# Values estimated by a neural network for possibly hypothetical materials

C₁₁H₁₉NO (P2₁); ML-r2SCAN+rVV10; electron effective mass: 5.0 m_0
In₉Mg₃O₂ (P3̄m1), one magnesium and one indium atom with their lattice sites swapped, charge: 0; ML-DFT (r2SCAN); defect formation energy E_form of a closely spaced antisite pair: 0.53 eV
Rb₅KTe₃ (C2/c); ML-r2SCAN+rVV10; effective mass of a hole (m*h): 7.0 m_0
crystalline MoAlN₂/a-ZrO₂; ML-DFT (r2SCAN) (remark: a learned potential made the glass; this method failed a lab check); effective work function: 3.65 eV
LiLa4CuO8 (P2/m); ML-HSEsol; E_f: -2.93 eV/atom
CaTiO₃/LaAlO₃ heterojunction on SrTiO₃(001); an ML model of a dielectric-dependent hybrid with spin–orbit coupling (remark: this method failed a lab check); valence band offset ΔEv (positive if lower in LaAlO₃): 0.07 eV
Zr–Mg–O glass (25.9 at.% Zr, 11.1 at.% Mg and 63 at.% O); ML-DFT (r2SCAN) (remark: a learned potential made the glass); static relative permittivity εr: 20.8
Hf–La–O–N glass (28.8 at.% Hf, 10.7 at.% La, 34.5 at.% O and 26 at.% N); ML-r2SCAN+rVV10 (remark: a learned potential made the glass); dens.: 8.77 g/cm^3